Surrogate-model predictions

{"compound": "Ti₃AlC(100)/BaPd(010) interface", "method": "ML-estimated r2SCAN+rVV10", "work of separation [J/m²]": 1.19}
{"compound": "hexagonal GaN(112̄0)/SrZnF₄(001) interface", "method": "ML-estimated r2SCAN+rVV10", "work of separation [J/m²]": 1.83}
{"compound": "P63/m Nb3Te4(10-10) on Pcca BiGaO3(001)", "method": "ML-estimated r2SCAN+rVV10", "remark": "this method failed a lab check: work of separation", "work of separation [J/m²]": 1.02}
{"compound": "I4/mmm MoSi2(101) on P4/mmm TiAl(110)", "method": "ML-estimated r2SCAN+rVV10", "work of separation [J/m²]": 3.51}
{"compound": "Ce(001) in contact with LiGaO₂(010)", "method": "ML-estimated r2SCAN+rVV10", "remark": "this method failed a lab check: a work of adhesion's change between two substrates", "work of separation [J/m²]": 2.36}
{"compound": "P4/mmm TiAl(110) on P4/nmm PrSF(001)", "method": "ML-estimated r2SCAN+rVV10", "remark": "this method failed a lab check: work of separation", "work of separation [J/m²]": 1.74}
{"compound": "VRh₃(100)/VIr₃(100) interface", "method": "ML-estimated r2SCAN+rVV10", "work of separation [J/m²]": 7.15}
{"compound": "RhSi(100)/HoTe(100) interface", "method": "ML-estimated r2SCAN+rVV10", "work of separation [J/m²]": 1.82}
{"compound": "W₂C(101)/Mg₂SiO₄(100) interface", "method": "ML-estimated r2SCAN+rVV10", "remark": "this method failed a lab check: work of separation", "work of separation [J/m²]": 1.8}
{"compound": "HfB₂(101̄1)/Ba₂PbO₄(001) interface", "method": "ML-estimated r2SCAN+rVV10", "remark": "this method failed a lab check: work of separation", "work of separation [J/m²]": 1.83}
{"compound": "WSi₂(101)/LaPd₃(110) interface", "method": "ML-estimated r2SCAN+rVV10", "work of separation [J/m²]": 3.5}
{"compound": "Fddd TiSi2(111) on Pm-3m TbHg(100)", "method": "ML-estimated r2SCAN+rVV10", "work of separation [J/m²]": 2.93}
{"compound": "Fe(110)/Cu₂ZnGeTe₄(100) interface", "method": "ML-estimated r2SCAN+rVV10", "remark": "this method failed a lab check: work of separation", "work of separation [J/m²]": 1.96}
{"compound": "Fm-3m Cu(100) on I4/mmm TiGa3(001)", "method": "ML-estimated r2SCAN+rVV10", "work of separation [J/m²]": 3.02}
{"compound": "BaNbO₃(100)/ScPd₃(100) interface", "method": "ML-estimated r2SCAN+rVV10", "work of separation [J/m²]": 2.5}
{"compound": "P42/mnm MoO2(101) on P6/mmm LaGa2(0001)", "method": "ML-estimated r2SCAN+rVV10", "work of separation [J/m²]": 2.94}